Output of a DFT surrogate for materials that may not exist (not simulated directly).

ML-HSE06 hybrid DFT predicts that CaLaFeO4 (space group I4mm) has an electronic permittivity of 4.56.

ML-HSE06 hybrid DFT gives As6 Mg1 O24 Zr4 (space group #148) an electronic permittivity of 2.88.